Surrogate-model predictions (not calculations)

La₂Al₂InP₅ (space group P3, no. 143), Al diffusing interstitially, ion charge: 3, path: the easiest by ML-HSE06 on a learned potential's paths -> migration barrier 1.0 eV
W₃TcSe₈ (space group P6̄m2, no. 187), missing Se atom, in the growth that favours it most by ML-r2SCAN+rVV10 with HSE06 band edges (remark: further charges may be stable) -> formation energy with Fermi level in mid gap 2.2 eV
K3Os (space group R-3) by ML-r2SCAN meta-GGA -> estimated band gap 0.0 eV
Ca₁₄Mg₉GaCo₂Pt₇ (001) (space group P1, no. 1) by ML-r2SCAN meta-GGA -> work function 2.9 eV
AlSb(110) with a RhSn overlayer by ML-r2SCAN meta-GGA -> interface energy 0.4 J/m²
olivine-type Mg₂GeSe₄, Se-site As by ML-r2SCAN with HSE06 band edges (remark: further charges may be stable) -> transition level above valence band (0/-1) 1.1 eV
amorphous Si57Ni23La20 oxynitride with 39% N by ML-r2SCAN+rVV10 (remark: a learned potential made the glass) -> Young's modulus 109 GPa
K₂GeSe₃ (space group P1̄, no. 2), Ge-site Sb by ML-DD-RSH-CAM (remark: further charges may be stable) -> transition level above valence band (0/-1) 2.2 eV
AgHgBr4 (space group I41md) by ML-r2SCAN meta-GGA -> estimated band gap 0.0 eV
Hf4AlC2 (space group Immm), (100) surface by ML-r2SCAN+rVV10 -> surface energy 2.3 J/m²
interface of PbZrₓTi₁₋ₓO₃ (x = 0.25) with AgNbO₃, coherently strained to (001)-oriented GdScO₃ by an ML model of a dielectric-dependent hybrid + SOC (remark: this method failed a lab check) -> electron barrier from the first layer into the second -0.4 eV
PtAl2 (space group Fm-3m), (311) surface by ML-RPBE -> adsorption energy of H by RPBE -0.2 eV
interface of ZnₓCd₁₋ₓSe (x = 0.375) with InₓGa₁₋ₓAs (x = 0.375), coherently strained to (001)-oriented GaAs₀.₇₅P₀.₂₅ by ML-HSE06 + SOC (remark: this method failed a lab check) -> electron barrier from the first layer into the second 0.1 eV
Th₇V₁₄NiRu₇Pt₅ (111) (space group Fm3̄m, no. 225) by ML-r2SCAN meta-GGA -> surface energy 1.9 J/m²
Zr₃Sn–Al₂O₃ interface by ML-r2SCAN meta-GGA (remark: a learned potential made the glass; this method failed a lab check) -> effective work function 3.8 eV
interface of LaAlₓGa₁₋ₓO₃ (x = 0.25) with LaGaO₃, coherently strained to (001)-oriented LaAlO₃ by an ML model of a dielectric-dependent hybrid + SOC (remark: this method failed a lab check) -> electron barrier from the first layer into the second -0.1 eV
Ni₃MoO₆ (space group R3̄, no. 148) by ML-HSE06, on the structure from r2SCAN+U -> electronic permittivity 5.8
Rb₇Cd₃I₁₃ (space group I4/mcm, no. 140) by ML-r2SCAN+rVV10 -> mean electron mass 0.4 electron masses
KMnCl3·2H2O (space group P-1) by ML-r2SCAN+U -> bulk modulus 19 GPa
AgTe₂GaSI₃ (001) (space group P1̄, no. 2) by ML-r2SCAN meta-GGA -> ionization potential 5.9 eV
Cu(001) on a TiO₂(110) (brookite type) substrate by ML-r2SCAN+rVV10 with HSE06 band edges -> electron barrier 0.4 eV
interface of PbSnₓTi₁₋ₓO₃ (x = 0.25) with SrSnO₃, coherently strained to (001)-oriented BiScO₃ by an ML model of a dielectric-dependent hybrid + SOC (remark: this method failed a lab check) -> hole barrier from the first layer into the second 1.6 eV
CaY3GaAu3Si4 (space group P-6m2), (30-31) surface by ML-r2SCAN meta-GGA -> surface energy 1.2 J/m²
amorphous Ge–Te–Se (21 at.% Ge, 47 at.% Te and 32 at.% Se) by ML-r2SCAN with HSE06's shift (remark: a learned potential made the glass; this method failed a lab check) -> estimated Tauc gap 0.9 eV